Surrogate-model predictions for materials that may not exist (not calculations).

ML-r2SCAN shifted to the HSE06 gap predicts that TmTa3Ir4Sb4 (I-42m) (remark: 4f levels left out) has a predicted blueshift of the absorption onset from the bandgap of 0.657 eV.

ML-r²SCAN predicts that VIn₉O₁₆ (P3̄, No. 147) has a calculated density of 6.90 g/cc.

ML-r2SCAN+rVV10 and r2SCAN gives Ba₄OBr₆ (P6₃mc, No. 186) a total IR intensity of 2136 km/mol.

ML-r²SCAN gives AmRa₂SbO₆ (R3̄, No. 148) an E_form (SOC) of -2.69 eV atom⁻¹.